These calculated values have been blurred a little, so none is exact

Calculations on the nearest-neighbour pair of an interstitial H atom and C on the O sublattice in α-Al2O3 with approximate HSE06 (remark: C_O–H_i(+5) may not be converged; the host may rearrange around C_O–H_i(+5); C_O(+4) may not be converged) yield a charge-conserving binding energy for C_O(+4) + H_i(+1) → C_O–H_i(+5) of -1.57 eV.

With approximate HSE06, we obtain for the Ga_Si-Zr_Si complex in low quartz (SiO2) a neutral-state association energy of 0.33 eV.

Calculations on the In_Zn-H_i complex in wurtzite ZnO in P63mc with approximate HSE06 yield a defect-pair binding energy for In_Zn(+1) + H_i(+1) + 2 e⁻ → In_Zn–H_i(0) of -0.31 eV.

Calculations on an interstitial H atom next to one Si atom in place of a host Y atom in cubic Y2O3 with approximate HSE06 yield an energy released by the reaction Si_Y(+1) + H_i(+1) → Si_Y–H_i(+2) of -0.12 eV.